Estimated by a model fitted to DFT

I on O's site next to Sr on Hf's site in HfSiO4 (I41/amd) was studied in estimated HSE06 (remark: shallow levels aren't counted), where its trap depth Ec − Et (3-/-) equals 0.85 eV.

Hf on W's site next to Sr on W's site in 2H-WSe2 (P63/mmc) was studied in surrogate HSE06 (remark: shallow levels aren't counted), where its trap level Et − Ev (3-/2-) equals 1.31 eV.

Within ML-predicted HSE06, C on O's site next to Ca on Hf's site in HfO2 (Pca21) is found to have a binding energy (Fermi level at the host's own trapped hole's level, isolated defects minus complex) of 1.32 eV.

Sc migration by the vacancy mechanism in NiSi (Pnma) (orthorhombic, on Ni's site, paired with a vacancy of Ni) was studied in estimated r²SCAN, where its migration barrier equals 2.51 eV.

A chlorine–oxygen defect pair (Cl_i–O_i) in 4H-silicon carbide (P63mc, no. 186) was studied in ML-predicted HSE06, where its binding energy (Fermi level at the conduction band minimum, isolated defects minus complex) equals 0.46 eV.

Ag on Si's site next to B on Si's site in diamond cubic Si (Fd-3m) was studied in ML-HSE06, where its binding energy (Ag_Si^{•} + B_Si′ + h⁺ → (Ag_Si–B_Si)^{•}, isolated defects minus complex) equals 0.73 eV.

Si on N's site next to Sn on Si's site in β-Si3N4 (P63/m) was studied in ML-estimated HSE06, where its binding energy (Si_N′ + Sn_Si′′ → (Si_N–Sn_Si)′′′, isolated defects minus complex) equals 0.51 eV.

Cd on Ga's site next to Y on Ga's site in wurtzite GaN (P63mc) was studied in estimated HSE06, where its binding energy (Cd_Ga′ + Y_Ga^{×} → (Cd_Ga–Y_Ga)′, isolated defects minus complex) equals 0.01 eV.

A gallium–cobalt defect pair (Ga_In–Co_i) in bixbyite indium(III) oxide (Ia-3, no. 206) was studied in ML-predicted HSE06 (remark: shallow levels aren't counted), where its trap level Et − Ev (+/2+) equals 2.03 eV.

Within ML-estimated r²SCAN, vacancy-assisted diffusion of substitutional iodine on oxygen sites in rutile stannic oxide (P42/mnm, no. 136) (1+ charge state) is found to have a migration barrier of 3.18 eV.

Within ML-predicted HSE06, Ca on In's site next to Hf on In's site in InGaZnO4 (P2/m) (an ordered alloy) is found to have a binding energy (Ca_In^{×} + Hf_In^{•} → (Ca_In–Hf_In)^{•}, isolated defects minus complex) of 0.21 eV.

A chlorine–tin defect pair (Cl_N–Sn_B) in h-boron nitride (P63/mmc, no. 194) was studied in surrogate HSE06 (remark: shallow levels aren't counted), where its acceptor ionization energy (-/0) equals 4.86 eV.

Molybdenum diffusing interstitially in tetragonal STO (I4/mcm, no. 140) (2+ charge state) was studied in estimated r²SCAN, where its migration barrier equals 1.68 eV.

A copper–manganese defect pair (Cu_Ga–Mn_i) in monoclinic gallium(III) oxide was studied in ML-HSE06, where its binding energy (Cu_Ga′ + Mn_i^{•} → (Cu_Ga–Mn_i)^{×}, isolated defects minus complex) equals 2.32 eV.

Vacancy-assisted diffusion of substitutional arsenic on oxygen sites in θ-aluminum oxide (C2/m, no. 12) (3+ charge state) was studied in surrogate r²SCAN, where its migration barrier equals 2.49 eV.

Co on C's site next to O on C's site in C (Fd-3m) was studied in ML-estimated HSE06, where its binding energy (Co_C′ + O_C′ → (Co_C–O_C)′′, isolated defects minus complex) equals 3.8 eV.